* C3H7SbO4 (#33): ML-r²SCAN+rVV10 shifted to the HSE06 gap νd 40.4
* Cu9Mg5 intermetallic (#166): ML-r2SCAN meta-GGA average volume per atom 14.2 Å³/atom
* NbRh6Cu intermetallic (#123): ML-r2SCAN meta-GGA ν 0.297
* sodium hexafluorohafnate (#189): ML-r2SCAN meta-GGA effective g33 along the optimum direction 81 mV m/N
* C12H14IN5O4 (#2): ML-r²SCAN+rVV10 shifted to the HSE06 gap direct absorption onset at α = 1 μm⁻¹ 3.38 eV
* ordered Sr3Ta0.125Nb1.875S8 (#160): ML-r2SCAN meta-GGA atomisation energy per atom 4.91 eV per atom
* Fm-3m CaTe(100) on Pnma CaH2(001): ML-r²SCAN+rVV10 smallest cross-interface atomic separation 2.27 Å
* MgMnGe2O6 (#146): ML-r²SCAN+U relative change in magnetic moment per unit volumetric strain, (dM/M)/(dV/V) 0.07